Estimates, from a fitted model

Columns: ML-estimated lattice constant a [Å]; ML-estimated volume per atom [Å³]; ML-estimated melting point [kelvin]
I4/mmm Cs2AgAuBr6, 8.1, 34.3, 754
P6<sub>3</sub> Dy<sub>3</sub>ZnGaS<sub>7</sub>, 9.4, 20.9, 1523
P4/nbm YbAgTe4, 6.7, 29.3, 1073
P4/mmm Cr<sub>3</sub>Pt<sub>3</sub>P, 6.7, 14.15, 1584
Fd-3m Zn<sub>0.7</sub>Mn<sub>0.3</sub>Cr<sub>2</sub>O<sub>4</sub>, 8.4, 10.48, 2240
P6/mmm YAu<sub>5</sub>, 5.92, 19.13, 1492
Im-3m TiF<sub>2</sub>Mo, 4.22, 13.19, 1525
I4/m Ca<sub>2</sub>NiMoO<sub>6</sub>, 5.77, 11.40, 1951
R-3 Li<sub>24</sub>P<sub>6</sub>N<sub>6</sub>O<sub>19</sub>, 8.0, 9.45, 1252
P6<sub>3</sub>/mmc Zr<sub>2</sub>SeN, 3.40, 15.85, 2557
P63/mmc Mg0.9Li0.1, 7.4, 22.8, 824
P-3m1 Ba<sub>3</sub>Nb<sub>2</sub>Cu<sub>0.84</sub>Ni<sub>0.16</sub>O<sub>9</sub>, 5.52, 13.61, 2074
P-31m Li<sub>3</sub>CoTi<sub>6</sub>N<sub>6</sub>, 4.40, 10.25, 2003
P6<sub>3</sub>/mmc RbZnP, 4.13, 26.4, 1191
half-Heusler PrBiPt, 6.9, 25.8, 1708
Pm-3m Mn<sub>3</sub>Ni<sub>0.95</sub>Co<sub>0.05</sub>N<sub>0.87</sub>, 3.85, 11.69, 1419